Read every value below as a machine-learned estimate of what the stated method would give, not as a calculation or measurement. Some random noise has been added.

Going by surrogate r2SCAN, the dopant segregation energy (best interface site relative to the semiconductor interior, negative if the interface is preferred) for an interface between Bi (arsenic type) and Ge(111) containing Te occupying one Ge site (remark: an idealized interface) should be about -1.86 eV.
At the surrogate r2SCAN+rVV10 level, the relaxed film-substrate work of separation for Bi(0001)/C49-type TiSi2(010) with S at 2.14 monolayer coverage between film and substrate (remark: this method has passed no lab check, and failed one on pairs that react) is 0.46 J/m2.
Our surrogate r2SCAN estimate of the relaxed work of adhesion for CuAu(101) deposited over C at a dose of 3.9e14 cm^-2 on Ru-ended RuSi(111) (caesium chloride structure) (remark: not checked against measurements) is about 1.82 J/m².
Using surrogate HSE06, we find that the interstitial-to-cluster binding energy for Ge (Fd-3m) containing an interstitial Cr atom attached to the vacancy-centred NV cluster (remark: all defects neutral) is about 4.3 eV.
Within surrogate r2SCAN, the solute segregation energy (energy with the dopant at its preferred interface site less that with it in the semiconductor) for an extra vanadium atom between lattice sites at the plane of contact between HfRh3 and Si(110) (remark: an idealized interface) comes to -2.9 eV.
Density functional theory with surrogate HSE06 puts the neutral binding energy (referenced to the two isolated neutral defects, positive if pairing is favoured) for Se on the Si sublattice in the first coordination shell of Au on the Si sublattice in silicon at about 1.8 eV.
Note that the surrogate HSE06 binding energy (energy released when two neutral defects form a neutral pair) for a single In atom replacing Si in the first coordination shell of the C interstitial in Si is 1.1 eV.
In surrogate r2SCAN, the segregation energy (final minus initial energy as the dopant leaves the semiconductor interior for the best interface site) associated with Mg on the Si sublattice at the interface between NiGe and Si(110) (remark: an idealized interface) is about -3.14 eV.
The table lists the surrogate HSE06 defect-pair binding energy for W substituting for Ga paired with the H_P substitutional defect at nearest-neighbour distance in zinc-blende GaP (remark: all defects neutral) as 0.6 eV.
Turning to a single Al atom replacing Si at the interface between TiIr and Si(001) (remark: an idealized interface), the surrogate r2SCAN bulk-to-interface segregation energy amounts to -1.0 eV.
According to surrogate r2SCAN+rVV10, the relaxed adhesion energy (work per area to split the interface, minimized over which surface keeps the impurity) for the Nb(110)/Ta2C(0001) (anti-CdI2 structure) interface after the addition of C at 0.23 monolayer coverage (remark: this method has passed no lab check, and failed one on pairs that react) equals 5.77 J/m².
The predicted dopant segregation energy (positive if the dopant prefers the semiconductor interior to every interface site) for the Cl_i defect at the boundary between Si(110) and a film of YGe (remark: an idealized interface), using surrogate r2SCAN, is -3.79 eV.
Surrogate r2SCAN+rVV10 | Al(001) on TiO2(110) (rutile structure) with a sheet density of 8.4e14 O atoms per cm² where the two meet (remark: this method failed a lab check: a work of adhesion's change between two substrates) | interfacial work of separation (both surfaces relaxed, impurity retained by the one that binds it more strongly) | about 2.3 J/m²
Based on surrogate r2SCAN, the solute segregation energy (energy with the dopant at its preferred interface site less that with it in the semiconductor) for N at an interstitial site located at the Si(001)/amorphous Ba0.8La0.2O1.1 boundary (remark: an idealized interface; a learned potential made the glass) is estimated at about -3.4 eV.
The surrogate r2SCAN+rVV10 result for the relaxed separation work (lower of the values for leaving the impurity on the film or on the substrate) of the interface between TiN(001) and lithium niobate-type LiTaO3(11-20) containing 1/3 ML of H (remark: this method failed a lab check: a work of adhesion's change between two substrates) is 1.16 J/m².
